{"formula": "ordered Ga0.875Al0.125P", "sg": "F-43m, no. 216", "xc": "ML-r2SCAN+rVV10", "orientation-averaged linear expansion coefficient α(300 K) [×10⁻⁶ K⁻¹]": 4.8}
{"formula": "KAl2AsS2", "sg": "I-4m2", "xc": "ML-r2SCAN meta-GGA", "orientation-averaged linear expansion coefficient α(300 K) [×10⁻⁶ K⁻¹]": 12.0}
{"formula": "RbNa3Ag12Si4O16", "sg": "I4/m", "xc": "ML-r2SCAN, quasi-harmonic to first order", "mean linear thermal expansion coefficient at room temperature from r2SCAN [×10⁻⁶ K⁻¹]": 11.8}
{"formula": "Li2ZnMo2O8", "sg": "P1", "xc": "ML-r2SCAN meta-GGA", "orientation-averaged linear expansion coefficient α(300 K) [×10⁻⁶ K⁻¹]": 16.1}
{"formula": "yttrium monoantimonide", "sg": "Fm-3m, no. 225", "xc": "ML-r2SCAN+rVV10", "orientation-averaged linear expansion coefficient α(300 K) [×10⁻⁶ K⁻¹]": 9.7}
{"formula": "WPtFe", "sg": "Pnma, no. 62", "xc": "ML-r2SCAN, quasi-harmonic to first order", "mean linear thermal expansion coefficient at room temperature from r2SCAN [×10⁻⁶ K⁻¹]": 8.1}
{"formula": "Ba2ErHfZnSi3", "sg": "Amm2, no. 38", "xc": "ML-r2SCAN meta-GGA", "orientation-averaged linear expansion coefficient α(300 K) [×10⁻⁶ K⁻¹]": 11.6}
{"formula": "CoPd2S4", "sg": "Imma, no. 74", "xc": "ML-r2SCAN+rVV10", "orientation-averaged linear expansion coefficient α(300 K) [×10⁻⁶ K⁻¹]": 8.1}
{"formula": "K19Ta3Se8S6O27", "sg": "P21/c", "xc": "ML-r2SCAN, quasi-harmonic to first order", "mean linear thermal expansion coefficient at room temperature from r2SCAN [×10⁻⁶ K⁻¹]": 22.2}
{"formula": "Na3As", "sg": "Pnma", "xc": "ML-r2SCAN, quasi-harmonic to first order", "mean linear thermal expansion coefficient at room temperature from r2SCAN [×10⁻⁶ K⁻¹]": 36.4}
{"formula": "VCo", "sg": "Pm-3m, no. 221", "xc": "ML-r2SCAN meta-GGA", "orientation-averaged linear expansion coefficient α(300 K) [×10⁻⁶ K⁻¹]": 7.0}
{"formula": "Hf3Zr4TiTl4C6", "sg": "C222", "xc": "ML-r2SCAN meta-GGA", "orientation-averaged linear expansion coefficient α(300 K) [×10⁻⁶ K⁻¹]": 7.6}